Output of a DFT surrogate for materials that may not exist.

With ML-r2SCAN meta-GGA, we obtain for a neutral Ti vacancy in Ti4CN3 [P2/c] (Ti-rich) a formation energy of 3.93 eV.

Calculations on a (10-1) slab of monoclinic copper magnesium vanadium oxide (CuMg2V2O8) [P2_1/c] (from the bulk band edges) with ML-HSE06 hybrid DFT yield an ionization potential of 8.71 eV.

With ML-r2SCAN meta-GGA, we obtain for the neutral N vacancy in monoclinic LaYN6O18 [P2_1/c] (at the N-rich extreme) a formation energy of 2.33 eV.

Calculations on a Zn-on-Al antisite defect in rhombohedral zinc aluminum selenide (ZnAl2Se4) [R-3m] with ML-DD-RSH-CAM (remark: further charges may be stable) yield a transition level above valence band (0/-1) of 0.48 eV.